Machine-learning estimates, not calculations

{"compound": "monoclinic HfO2", "system": "B_Hf-O_i complex", "method": "surrogate HSE06", "energy gain upon B_Hf(-1) + O_i(0) → B_Hf–O_i(-1) [eV]": 0.8}
{"compound": "wurtzite GaN", "system": "substitutional P on the Ga site and the Ca-on-Ga substitution on neighbouring sites", "method": "surrogate HSE06", "binding energy of the neutral pair [eV]": 3.65}
{"compound": "bixbyite In2O3", "system": "substitutional C on the O site immediately neighbouring Ca on the In sublattice", "method": "surrogate HSE06", "binding energy (positive if they attract) (C_O(+2) + Ca_In(-1) → C_O–Ca_In(+1)) [eV]": 1.18}
{"compound": "α-Al2O3", "system": "P_Al-Mn_i pair", "method": "ML-predicted HSE06", "binding energy for all-neutral constituents [eV]": 2.05}
{"compound": "β-Ga2O3", "space_group": "C2/m", "system": "nearest-neighbor pair of an O interstitial and substitutional N on the O sublattice", "method": "ML-estimated HSE06", "charge-conserving binding energy for N_O(-1) + O_i(-2) → N_O–O_i(-3) [eV]": -0.59}
{"compound": "4H-silicon carbide", "system": "gallium substitutional on silicon paired with the vanadium interstitial", "method": "surrogate HSE06", "binding energy (positive if they attract) (Ga_Si(-1) + vanadium_i(+2) → Ga_Si–vanadium_i(+1)) [eV]": 1.36}
{"compound": "bixbyite Y2O3", "system": "single Cl interstitial in the first coordination shell of a single B atom replacing Y", "method": "ML-HSE06", "energy gain upon B_Y(0) + Cl_i(+1) → B_Y–Cl_i(+1) [eV]": 1.25}
{"compound": "monoclinic ZrO2", "system": "Cu atom occupying a Zr site paired with In in place of one Zr atom", "method": "ML-predicted HSE06", "stabilization energy of the pair in Cu_Zr(-3) + In_Zr(-1) → Cu_Zr–In_Zr(-4) [eV]": -0.32}
{"compound": "zinc-blende GaAs", "system": "Te_As substitutional defect in the first coordination shell of interstitial Li", "method": "ML-predicted HSE06", "energy lowering upon pairing, Te_As(+1) + Li_i(+1) → Te_As–Li_i(+2) [eV]": -0.34}
{"compound": "zinc-blende InP", "space_group": "F-43m", "system": "nearest-neighbour configuration of Be on the In sublattice and one Zr atom in place of a host In atom", "method": "estimated HSE06", "binding energy with the Fermi level at mid-gap [eV]": 0.28}
{"compound": "beta-Si3N4", "system": "indium atom occupying a silicon site beside germanium substituting for silicon", "method": "surrogate HSE06", "binding energy, neutral complex from neutral partners [eV]": -0.02}
{"compound": "2H-WSe2", "space_group": "P63/mmc", "system": "one Cu atom in an interstitial position adjacent to one P atom in place of a host Se atom", "method": "ML-HSE06", "pair binding energy (P_Se(-1) + Cu_i(+1) → P_Se–Cu_i(0)) [eV]": 0.74}